* tetragonal HfMgSrO4 (P4_2/nnm): ML-r2SCAN shifted to the HSE06 gap birefringence at 589 nm 0.028
* monoclinic La2SrIBr6Cl (Pm): ML-r2SCAN+rVV10 shifted to the HSE06 gap birefringence at 589 nm 0.055
* rhombohedral PrNa2CsF6 (R3): ML-r2SCAN+rVV10 shifted to the HSE06 gap birefringence at 589 nm 0.0062
* CoBr2F8 (P21/c): ML-r2SCAN+U shifted to the HSE06 gap birefringence at 589 nm 0.27
* orthorhombic GaLaSe3 (Ama2): ML-r2SCAN shifted to the HSE06 gap+SOC birefringence at 589 nm 0.213
* monoclinic Mo2Fe4Na3Ba9O21 (C2): ML-r2SCAN+U shifted to the HSE06 gap birefringence at 589 nm 0.186
* trigonal MoAlLaO6 (P-31c): ML-r2SCAN shifted to the HSE06 gap+SOC birefringence at 589 nm 0.044
* monoclinic AcS2 (P2_1/c): ML-r2SCAN shifted to the HSE06 gap birefringence at 589 nm 0.36
* monoclinic LaTlBr4 (C2/c): ML-r2SCAN+rVV10 shifted to the HSE06 gap birefringence at 589 nm 0.066
* monoclinic Cd6Sr11As12 (C2/m): ML-r2SCAN+rVV10 shifted to the HSE06 gap birefringence at 589 nm 0.29
* monoclinic C12H14BiCl5N2 (P2_1): ML-r2SCAN shifted to the HSE06 gap+SOC birefringence at 589 nm 0.228
* monoclinic NbZrIn3O9 (P2_1): ML-r2SCAN shifted to the HSE06 gap+SOC birefringence at 589 nm 0.067
* Ag2PdCl2F2 (Cmce): ML-r2SCAN shifted to the HSE06 gap birefringence at 589 nm 0.209
* 6H-CoBa3Sb2O9: ML-r2SCAN+U shifted to the HSE06 gap birefringence at 589 nm 0.0237
* rhombohedral GaZn3Al3S9 (R3): ML-r2SCAN shifted to the HSE06 gap birefringence at 589 nm 0.0111
* orthorhombic ZnO2Cl (Pmn2_1): ML-r2SCAN shifted to the HSE06 gap birefringence at 589 nm 0.27